Estimated by a model fitted to DFT

Within ML-predicted r2SCAN+rVV10, CaZnF4(101) (I41/a) on La2O2S(01-11) (P-3m1) is found to have a work of separation of 0.95 J/m^2.

Within ML-predicted r2SCAN+rVV10, ZrS(001) (P4/nmm) on TiGa3(001) (I4/mmm) is found to have a work of separation of 2.31 J/m^2.

Within ML-predicted r2SCAN+rVV10, NbGa3(112) (I4/mmm) on TeO3(01-12) (R-3c) (remark: this method failed a lab check: work of separation) is found to have a work of separation of 3.51 J/m^2.

Within ML-predicted r2SCAN+rVV10, P63/mmc Ti2AlC(0001) on P-421c Pd4S(001) is found to have a work of separation of 5.21 J/m^2.

P63/mmc K3P(10-10) on C2/m NiPS3(001) was studied in ML-predicted r2SCAN+rVV10, where its work of separation equals 0.6 J/m^2.

Within ML-predicted r2SCAN+rVV10, a film of Ir(111) on Al-terminated Nb2AlC(0001) (remark: this method has passed no lab check, and failed one on pairs that react) is found to have a work of separation of 5.15 J/m^2.

P63/mmc Ta2AlC(0001) on P63/mmc WB2(0001) was studied in ML-predicted r2SCAN+rVV10, where its work of separation equals 6.86 J/m^2.

W2C(010) (Pbcn) on SrSi6N8(010) (Imm2) was studied in ML-predicted r2SCAN+rVV10 (remark: this method failed a lab check: work of separation), where its work of separation equals 2.98 J/m^2.

R-3 Mo3Te4(10-11) on I23 Bi12GeO20(100) was studied in ML-predicted r2SCAN+rVV10 (remark: this method failed a lab check: work of separation), where its work of separation equals 0.5 J/m^2.

Within ML-predicted r2SCAN+rVV10, In(101) (I4/mmm) on YPt3(110) (Pm-3m) is found to have a work of separation of 3.42 J/m^2.

C2/m Nb2Se(100) on C2/m ZnV2O6(001) was studied in ML-predicted r2SCAN+rVV10 (remark: this method failed a lab check: work of separation), where its work of separation equals 1.55 J/m^2.

VB(010) (Cmcm) on TaB(001) (Cmcm) was studied in ML-predicted r2SCAN+rVV10, where its work of separation equals 5.54 J/m^2.

Within ML-predicted r2SCAN+rVV10, Pm-3m RuAl(100) on I4/mcm Hf2Ge(211) is found to have a work of separation of 5.4 J/m^2.

P-3m1 Ta2C(0001) on P6/mmm SrAg5(0001) was studied in ML-predicted r2SCAN+rVV10, where its work of separation equals 3.05 J/m^2.

Within ML-predicted r2SCAN+rVV10, AlF3(10-14) (R-3c) on TlBr(110) (Pm-3m) is found to have a work of separation of 0.54 J/m^2.

P63/mmc NbSe2(0001) on P6/mmm MgB2(10-11) was studied in ML-predicted r2SCAN+rVV10, where its work of separation equals 1.2 J/m^2.

Within ML-predicted r2SCAN+rVV10, SiC(110) (F-43m) on Ag3PO4(110) (P-43n) is found to have a work of separation of 2.67 J/m^2.

P63/mmc Zr2InN(0001) on C2/m Hf2Te(100) was studied in ML-predicted r2SCAN+rVV10, where its work of separation equals 2.48 J/m^2.

Within ML-predicted r2SCAN+rVV10, PtGe2(101) (Pnnm) on NiSi2(110) (Fm-3m) is found to have a work of separation of 1.96 J/m^2.

In(001) (I4/mmm) on TiAl3(101) (I4/mmm) was studied in ML-predicted r2SCAN+rVV10, where its work of separation equals 2.22 J/m^2.

Within ML-predicted r2SCAN+rVV10, TiIr3(100) (Pm-3m) on InPO4(001) (Cmcm) (remark: this method failed a lab check: work of separation) is found to have a work of separation of 2.47 J/m^2.

Within ML-predicted r2SCAN+rVV10, BaHCl(001) (P4/nmm) on CsAgO(110) (I4/m) is found to have a work of separation of 0.2 J/m^2.

Within ML-predicted r2SCAN+rVV10, CaSnO3(001) (Pnma) on ZnSiAs2(110) (I-42d) is found to have a work of separation of 1.44 J/m^2.

a film of Re(0001) on NiGe(210) was studied in ML-predicted r2SCAN+rVV10 (remark: this method has passed no lab check, and failed one on pairs that react), where its work of separation equals 3.21 J/m^2.